Surrogate-model predictions

Formula  Symmetry  System  Theory  Remark  Result
A-lanthanum oxide  -  defect pair of Ca on the La site and Si on the La site  estimated HSE06  shallow levels aren't counted  (2+/+) level relative to the valence band maximum 0.64 eV
C (carbon)  Fd-3m, No. 227  defect pair of a C vacancy and a K interstitial defect  ML-predicted HSE06  shallow levels aren't counted  acceptor ionization energy (0/-) 2.46 eV
CaF2 (calcium fluoride)  Fm-3m, No. 225  defect pair of Ta on the Ca site and a K interstitial defect  ML-predicted HSE06  shallow levels aren't counted  (3+/2+) level relative to the valence band maximum 4.65 eV
h-boron nitride  -  defect pair of Fe on the B site and Mg on the B site  estimated HSE06  shallow levels aren't counted  (-/2-) level relative to the valence band maximum 4.33 eV
rutile SnO2  P42/mnm  C on O's site next to F on O's site  ML-HSE06  shallow levels aren't counted  (5+/3+) level relative to the valence band maximum 1.11 eV
monoclinic gallium oxide  -  defect pair of N on the O site and a Mn interstitial defect  estimated HSE06  shallow levels aren't counted  (2+/+) level relative to the valence band maximum 2.14 eV
4H-silicon carbide  -  defect pair of F on the C site and a native C interstitial  ML-estimated HSE06  shallow levels aren't counted  (2+/+) level relative to the valence band maximum 0.13 eV
HfSiO4  I41/amd  In on Si's site next to Zr on Hf's site  ML-estimated HSE06  shallow levels aren't counted  acceptor ionization energy (0/-) 0.8 eV
β-silicon nitride  -  defect pair of B on the Si site and a vanadium interstitial defect  surrogate HSE06  shallow levels aren't counted  (-/2-) level relative to the valence band maximum 5.53 eV
zinc-blende GaAs  F-43m  B on Ga's site next to Re on Ga's site  estimated HSE06  shallow levels aren't counted  (+/0) level relative to the valence band maximum 0.65 eV
ordered Hf0.5Zr0.5O2  Pc, No. 7  defect pair of Ca on the Hf site and Sr on the Zr site, ordered alloy phase  estimated HSE06  shallow levels aren't counted  (0/2-) level relative to the valence band maximum 1.29 eV
AlN (aluminum nitride)  -  defect pair of Fe on the Al site and an Al-site vacancy  ML-estimated HSE06  shallow levels aren't counted  acceptor ionization energy (0/-) 1.92 eV
alpha-alumina  R-3c, No. 167  defect pair of Lu on the Al site and a H interstitial defect  ML-HSE06  shallow levels aren't counted  (+/-) level relative to the valence band maximum 5.33 eV
diamond-cubic Ge  Fd-3m  Sn on Ge's site next to interstitial vanadium (V, which isn't a vacancy)  ML-HSE06  shallow levels aren't counted  (2+/+) level relative to the valence band maximum 0.25 eV
m-hafnium oxide  -  defect pair of Al on the Hf site and I on the O site  surrogate HSE06  shallow levels aren't counted  (4+/2+) level relative to the valence band maximum 0.99 eV
α-quartz silica  P3221, No. 154  defect pair of a Si-site vacancy and a F interstitial defect  ML-estimated HSE06  shallow levels aren't counted  (-/3-) level relative to the valence band maximum 5.03 eV
hexagonal germanium dioxide  -  defect pair of F on the O site and S on the O site  estimated HSE06  shallow levels aren't counted  (3+/2+) level relative to the valence band maximum 0.77 eV
Si (silicon)  -  defect pair of a Fe interstitial defect and a Li interstitial defect  ML-predicted HSE06  shallow levels aren't counted  (2+/+) level relative to the valence band maximum 0.31 eV
2H-WSe2  P63/mmc  C on Se's site next to Ti on W's site  ML-HSE06  shallow levels aren't counted  acceptor ionization energy (0/-) 0.23 eV
zinc-blende SiGe  F-43m  B on Si's site next to Ca on Si's site, an ordered alloy  ML-HSE06  shallow levels aren't counted  (-/2-) level relative to the valence band maximum 0.62 eV
zinc-blende InP  F-43m  N on P's site next to interstitial Ni  estimated HSE06  shallow levels aren't counted  (2+/+) level relative to the valence band maximum 0.18 eV
cubic yttrium oxide  Ia-3, No. 206  defect pair of Ge on the Y site and a Be interstitial defect  ML-estimated HSE06  shallow levels aren't counted  (3+/+) level relative to the valence band maximum 2.97 eV
Si2N2O (disilicon dinitride oxide)  Cmc21, No. 36  defect pair of Ga on the Si site and a Co interstitial defect  ML-estimated HSE06  shallow levels aren't counted  acceptor ionization energy (0/-) 5.61 eV
cubic indium oxide  -  defect pair of S on the O site and a Ni interstitial defect  ML-predicted HSE06  shallow levels aren't counted  (4+/2+) level relative to the valence band maximum 0.93 eV